* YGaBi2(30-31) surface (No. 191): ML-RPBE adsorption energy of CO calculated with the RPBE functional -0.57 eV
* Sr5Y6Sb2Te6Se11(100) surface (No. 1): an ML model of the study of adsorption in HSE06+D4 (starting from r²SCAN+rVV10's structures) ΔE_O* (HSE06+D4) 0.55 eV
* Sc2Ta3Hg2C4 (P63/mmc), (0001) surface: an ML model of the study of adsorption in HSE06 (starting from r²SCAN's structures) O adsorption energy (HSE06) 1.86 eV
* Sc5Se7 (P-1), (001) surface: an ML model of the study of adsorption in HSE06 (starting from r²SCAN's structures) H adsorption energy (HSE06) 0.22 eV
* tricarbon disulfide(010) surface (No. 64): an ML model of the study of adsorption in HSE06+D4 (starting from r²SCAN's structures) ΔE_S* (HSE06+D4) 0.99 eV
* TmAu12(100) surface (No. 225): an ML model of the study of adsorption in HSE06+D4 (starting from r²SCAN's structures) adsorption energy E_ads of OH calculated using HSE06 with the D4 dispersion correction -0.66 eV
* BaPt2Al(11-20) surface (No. 194): ML-r²SCAN energy of adsorption of CO (r²SCAN meta-GGA) -1.80 eV
* Co2GaP (P21), (100) surface: an ML model of the study of adsorption in HSE06 (starting from r²SCAN+rVV10's structures) C adsorption energy (HSE06) 3.00 eV
* Cs3KRe2N6(0001) surface (No. 143): an ML model of the study of adsorption in HSE06+D4 (starting from r²SCAN's structures) ΔE_S* (HSE06+D4) -0.38 eV
* scandium monoarsenide(101) surface (No. 62): ML-RPBE hydrogen adsorption energy calculated with the RPBE functional -0.06 eV
* Hf2Hg(102) surface (No. 139): ML-BEEF-vdW, on RPBE's structures H adsorption energy (BEEF-vdW) -0.88 eV
* TlTi5N4(10-110) surface (No. 166): ML-RPBE adsorption energy of OH calculated with the RPBE functional -1.42 eV
* Zr3Mn2Zn3(010) surface (No. 63): an ML model of the study of adsorption in HSE06 (starting from r²SCAN's structures) H adsorption energy (HSE06) -0.89 eV
* Hf4TaN4 (I4/m), (310) surface: ML-BEEF-vdW, on RPBE's structures N adsorption energy (BEEF-vdW) -2.78 eV
* NbWTe4 (Cm), (10-1) surface: ML-r²SCAN S adsorption energy (r2SCAN) -0.09 eV
* TcSn(101) surface (No. 123): ML-r²SCAN H adsorption energy (r2SCAN) -0.63 eV
* zirconium oxide(100) surface (No. 225): an ML model of the study of adsorption in HSE06 (starting from r²SCAN's structures) energy of adsorption of CO from the Heyd–Scuseria–Ernzerhof (HSE06) functional -0.27 eV
* KIrP (Cmce), (100) surface: ML-BEEF-vdW, on RPBE's structures Cl adsorption energy (BEEF-vdW) -1.83 eV
* Ta4NiB(001) surface (No. 124): ML-RPBE adsorption energy of CH3 calculated with the RPBE functional -0.06 eV
* Ca15Nb3Si9Ni13B2(101) surface (No. 122): ML-RPBE nitrogen adsorption energy calculated with the RPBE functional -1.35 eV
* Pt2Te13(001) surface (No. 11): an ML model of the study of adsorption in HSE06+D4 (starting from r²SCAN's structures) ΔE_H* (HSE06+D4) 0.24 eV
* DyFe2B2C(105) surface (No. 139): ML-RPBE adsorption energy of CO calculated with the RPBE functional -1.76 eV
* Fe3Pd4 (Immm), (112) surface: an ML model of the study of adsorption in HSE06 (starting from r²SCAN's structures) energy of adsorption of CO from the Heyd–Scuseria–Ernzerhof (HSE06) functional -1.30 eV
* Mn3Fe2O8(110) surface (No. 31): an ML model of the study of adsorption in HSE06+D4 (starting from r²SCAN's structures) adsorption energy E_ads of H2O calculated using HSE06 with the D4 dispersion correction -1.06 eV